ML estimates for materials that may not exist

* Zr2Hf2N3(010) surface [C2/m]: ML-r2SCAN E_vac − EF 3.0 eV